Machine-learning estimates, not calculations

crystal; theory; remark; work of separation per unit area [J/m²]
P6_3/mmc Hf3Al3C5 (0001)/Fd-3m MgAl2O4 (111); ML-r2SCAN+rVV10; this method failed a lab check: work of separation; 2.55